Surrogate-model predictions

ML-estimated DFT-HSE06 predicts that Cu on Zr's site next to Na on Hf's site in HfZrO4 (Pc) (an ordered alloy) has a binding energy (positive if they attract) (Cu_Zr(0) + Na_Hf(+1) → Cu_Zr–Na_Hf(+1)) of 1.25 eV.

estimated DFT-HSE06 gives Ca_B-W_B in h-BN a binding energy (positive if they attract) (between neutral defects) of 3.37 eV.

ML-DFT-HSE06 gives As on Si's site next to Y on Si's site in alpha-quartz SiO2 (P3221) a binding energy (positive if they attract) (As_Si(-1) + Y_Si(-1) → As_Si–Y_Si(-2)) of -0.36 eV.

ML-DFT-HSE06 gives Ge_Zr-O_i in ZrSiO4 (I4_1/amd) a binding energy (positive if they attract) (Ge_Zr(0) + O_i(+1) → Ge_Zr–O_i(+1)) of 0.67 eV.

estimated DFT-HSE06 gives Ta on Ga's site next to Ta on Ga's site in wurtzite GaN (P63mc) a binding energy (positive if they attract) (Ta_Ga(0) + Ta_Ga(+1) → Ta_Ga–Ta_Ga(+1)) of 0.88 eV.

surrogate DFT-HSE06 gives Ta_Hf-Mn_i in monoclinic HfO2 a binding energy (positive if they attract) (between neutral defects) of 0.77 eV.

ML-DFT-HSE06 predicts that Mg on Ga's site next to Mg on Ga's site in zinc-blende GaAs (F-43m) has a binding energy (positive if they attract) (between neutral defects) of -0.05 eV.

ML-predicted DFT-HSE06 predicts that Lu on Sn's site next to Na on Sn's site in alpha-SnO (P4/nmm) has a binding energy (positive if they attract) (Lu_Sn(-1) + Na_Sn(-1) + 2 h⁺ → Lu_Sn–Na_Sn(0)) of 0.22 eV.

ML-estimated DFT-HSE06 gives B_Zr-Si_Zr in m-ZrO2 a binding energy (positive if they attract) (between neutral defects) of 0.91 eV.

ML-estimated DFT-HSE06 gives Si_O-Zr_In in InGaZnO4 (P2/m) (an ordered alloy) a binding energy (positive if they attract) (Si_O(-2) + Zr_In(+1) → Si_O–Zr_In(-1)) of 0.86 eV.

surrogate DFT-HSE06 gives Ca_Si-Sn_Si in β-Si3N4 (P6_3/m) a binding energy (positive if they attract) (Ca_Si(+1) + Sn_Si(0) → Ca_Si–Sn_Si(+1)) of 0.29 eV.

surrogate DFT-HSE06 gives interstitial K next to interstitial vanadium (V, which isn't a vacancy) in zinc-blende SiGe (F-43m) (an ordered alloy) a binding energy (positive if they attract) (Fermi level at mid-gap) of 0.01 eV.